Pb(111) on Hf-terminated orthorhombic perovskite-structured SrHfO₃(010) / ML-r2SCAN+rVV10 with HSE06 band edges / φBn 2.5 eV